Estimated by a model fitted to DFT

Formula & Functional & Remark & Work of separation W_sep [J/m2] \\
\hline
cubic BaZrO3(100)/zinc-blende ZnTe(110) & estimated r2SCAN+rVV10 & - & 0.5 \\
Ce(111) on BeO(10−10) (wurtzite structure) & estimated r2SCAN+rVV10 & this method failed a lab check: a work of adhesion's change between two substrates & 1.01 \\
C15 ScNi2(100)/C15 HfMo2(100) & estimated r2SCAN+rVV10 & - & 4.39 \\
trigonal TiSe2(0001)/orthorhombic AlGaN2(010) [wurtzite (10-10)] & estimated r2SCAN+rVV10 & this method failed a lab check: work of separation & 0.5 \\
cubic LuMg(100)/fcc Rh(110) & estimated r2SCAN+rVV10 & - & 5.03 \\
Cmcm TiSi2(010) on Fd-3m LuRh2(110) & estimated r2SCAN+rVV10 & - & 4.57 \\
cubic SrZrO3(110)/orthorhombic CaZrO3(010) & estimated r2SCAN+rVV10 & - & 1.67 \\
cubic AuZn(110)/B27-TiB(001) & estimated r2SCAN+rVV10 & - & 3.14 \\
cubic GaSb(110)/rock-salt NaI(110) & estimated r2SCAN+rVV10 & - & 0.49 \\
Ir(001) on Mo-ended MoB2(0001) (rhombohedral MoB2 structure) & estimated r2SCAN+rVV10 & this method has passed no lab check, and failed one on pairs that react & 6.56 \\
P63/mmc Cd(0001) on C2/m CuAl(10-1) & estimated r2SCAN+rVV10 & - & 1.61 \\
fcc Pb(111)/cubic YZn(100) & estimated r2SCAN+rVV10 & - & 2.03 \\
Fm-3m ZrN(100) on Cmcm YSi(010) & estimated r2SCAN+rVV10 & - & 1.36 \\
V(110) on LiCl(001) (rock salt structure) & estimated r2SCAN+rVV10 & this method failed a lab check: a work of adhesion's change between two substrates & 0.46 \\
hexagonal CuAlO2(10-10)/cubic CsPbCl3(100) & estimated r2SCAN+rVV10 & - & 0.54 \\
hexagonal LaGa2(0001)/rutile IrO2(101) & estimated r2SCAN+rVV10 & - & 4.14 \\
rock-salt TbAs(100)/tetragonal MgF2(100) & estimated r2SCAN+rVV10 & this method failed a lab check: work of separation & 0.51 \\
orthorhombic V2MoO8(010)/rhombohedral Ag3AsSe3(11-20) & estimated r2SCAN+rVV10 & - & 0.59 \\
cubic MgAu(110)/cubic Si(100) & estimated r2SCAN+rVV10 & this method failed a lab check: work of separation & 1.96 \\
Imm2 Cu2GeTe3(101) on P-3m1 HfSe2(0001) & estimated r2SCAN+rVV10 & this method failed a lab check: work of separation & 0.34 \\
bcc Li(111)/cubic YH2(111) & estimated r2SCAN+rVV10 & - & 0.89 \\
P42/mnm V8N(100) on P21/m Nb2Se3(10-1) & estimated r2SCAN+rVV10 & - & 2.77 \\
monoclinic NbSb2(001)/cubic LaPt2(100) & estimated r2SCAN+rVV10 & - & 2.66 \\
SnSe(100) [Pnma]/cubic RbHgF3(110) & estimated r2SCAN+rVV10 & - & 0.6 \\
P42/mnm RuO2(110) on Pmmn Cu3Ge(100) & estimated r2SCAN+rVV10 & - & 1.72 \\
tetragonal Ni3P(110)/cubic LaSb(100) & estimated r2SCAN+rVV10 & - & 1.71 \\
rhombohedral Y2C(0001)/tetragonal Hf2Si(101) & estimated r2SCAN+rVV10 & - & 2.39 \\
Ta(110) deposited on N-ended antiperovskite-type Ti3AlN(001) & estimated r2SCAN+rVV10 & this method has passed no lab check, and failed one on pairs that react & 3.81 \\
cubic DyH2(111)/tetragonal CoSn2(101) & estimated r2SCAN+rVV10 & - & 1.54 \\
cubic RbAu(110)/trigonal La2O2S(0001) & estimated r2SCAN+rVV10 & - & 0.45 \\
orthorhombic ScGe(001)/rhombohedral NaNO3(10-14) & estimated r2SCAN+rVV10 & this method failed a lab check: work of separation & 1.02 \\
FeB-type ZrGe(110)/tetragonal ZnF2(100) & estimated r2SCAN+rVV10 & this method failed a lab check: work of separation & 1.31 \\